# A fitted model's guesses for materials that may not exist (not calculations)

P212121 GeF2(011) on Amm2 BaTiO3(010); ML-r²SCAN+rVV10 with HSE06 band edges; band offset VBM(film) − VBM(substrate): 0.64 eV
MgCo3 (space group #139); ML-DFT (r2SCAN); intrinsic resistivity at 300 K: 9.2 uOhm cm
sodium bismuth disulfide (NaBiS2) (space group #92); ML-r²SCAN+rVV10; enthalpy of formation: -0.86 eV/atom
LiZn2InS4 (space group #82), (001) surface; ML-r²SCAN+rVV10; surface energy γ: 0.88 J/m2
amorphous 61.5SnO2-29.7SiO2-6.2ZnO-2.6In2O3 (mol%); ML-r²SCAN+rVV10 (remark: a learned potential made the glass); dens.: 5.25 g/cm^3
LaYMoO6 (space group #83), (111) surface; ML-DFT (r2SCAN); ionization potential: 6.46 eV
ScNi2As2 (space group #111); ML-DFT (r2SCAN); Drude plasma energy ħΩ_p: 3.76 eV
CoAl(100) [Pm-3m]/Mg(0001) [P63/mmc]; ML-r²SCAN+rVV10 (remark: this method failed a lab check); ideal work of separation (W_sep): 3.82 J/m2
rubidium ozonide (RbO3) (space group #14); ML-hybrid DFT (HSE06); predicted bandgap: 3.24 eV
O6Bi4 (space group #14), (012) surface; ML-r²SCAN+rVV10; surface energy γ: 0.46 J/m2
K2Cu2ThTe4 (space group #12); ML-r²SCAN+rVV10; hole eff. mass: 0.68 m0
a-Si0.85Y0.13K0.02O0.408N0.998; ML-r²SCAN+rVV10 (remark: a learned potential made the glass); dens.: 3.26 g/cm^3
PtGa2/AlAs(001) interface; ML-DFT (r2SCAN); specific interfacial energy: 0.86 J/m2
AlSCP (space group #186); ML-DFT (r2SCAN); shear elastic modulus: 41.3 GPa
Zn2Sn2AsP3 (space group #5), strontium substituting for zinc; ML-hybrid DFT (HSE06) (remark: further charges may be stable); (1+/0) defect level above the top of the valence band: 0.01 eV
Cs2ZrCl6(100) [Fm-3m]/BaSe(100) [Fm-3m]; ML-r²SCAN+rVV10 (remark: this method failed a lab check); ideal work of separation (W_sep): 0.21 J/m2
Tl4GeSiS6 (space group #1); ML-r²SCAN+rVV10; hole eff. mass: 1.09 m0
Lu6Hf2Ta14Ge3O55 (space group #15); ML-DFT (r2SCAN); effective mass of electrons: 3.9 m0
KTlGa2Te3 (space group C2/m); ML-DFT (r2SCAN); high-frequency dielectric constant ε∞ (r2SCAN): 8.5
amorphous Ta89Ir11 oxynitride with 41% N; ML-r²SCAN with HSE06's shift (remark: a learned potential made the glass; this method failed a lab check); predicted optical band gap Eg from the Tauc plot: 3.21 eV
NaBaInS3 (space group #63); ML-hybrid DFT (HSE06); predicted bandgap: 2.55 eV
bismuth iron oxide (BiFeO3) (space group #190); ML-PBE0; static k value: 35.1
KTaTe3 (space group Pnma), neutral Te vacancy, Te-rich; ML-DFT (r2SCAN); formation energy: 1.47 eV
P63/mmc Zr(10-10) on Fm-3m PoO2(111); ML-r²SCAN+rVV10 (remark: this method failed a lab check); ideal work of separation (W_sep): 5.67 J/m2